ML estimates (not calculations):

Task: estimate the ML-DFT-r2SCAN result for the CrTe5 (111) surface in P2/m, monoclinic.
Answer: electron work function 4.88 eV

Q: What does ML-r²SCANh give for Cu3TaSe3S in R3m?
A: The ion-clamped dielectric constant is 5.84.

Task: estimate the ML-r²SCAN+rVV10 result for CaHfV2O8 in C2/c.
Answer: shear modulus G 45.7 GPa

Task: estimate the ML-r²SCAN+rVV10 result for Ga2SbSe in P4/mmm, tetragonal.
Answer: estimated Eg 0.00 eV

Task: estimate the ML-r²SCAN+rVV10 result for Rb2SnCl6(110) deposited on trigonal La2O3(0001) (remark: this method failed a lab check).
Answer: W_sep 0.33 J/m^2

Q: What does ML-DD-RSH-CAM give for Sr on Hg's site in HgGa4P4Se in R3m (remark: further charges may be stable)?
A: The acceptor ionization energy (0/-1) is 1.91 eV.

Task: estimate the ML-DFT-r2SCAN result for melt-quenched amorphous Te0.71Pb0.17Zn0.12O1.71 (remark: a learned potential made the glass).
Answer: static dielectric constant 21.4

Q: What does ML-DFT-HSE06 give for C2H9ClFeN3O3S in P-1?
A: The estimated Eg is 3.06 eV.

Q: What does ML-r²SCAN+rVV10 with HSE06 band edges give for a Ni3B(011)/K2O(111) Schottky contact (remark: this method failed a lab check)?
A: The Schottky barrier Φn is 2.37 eV.

Q: What does ML-r²SCAN+rVV10 with HSE06 band edges give for an O interstitial (O_i) in HgSrO2 in P321, trigonal (remark: further charges may be stable)?
A: The donor level (+1/0) above Ev is 0.60 eV.

Task: estimate the ML-r²SCAN+rVV10 with HSE06 band edges result for a film of Sn(100) on YOF(0001).
Answer: Schottky barrier Φn 3.10 eV

Task: estimate the ML-r²SCAN+rVV10 result for melt-quenched amorphous Zr0.17Sb0.24N0.36H0.23 (ρ = 2.713 g/cm³) (remark: a learned potential made the glass).
Answer: formation energy per atom -0.45 eV atom⁻¹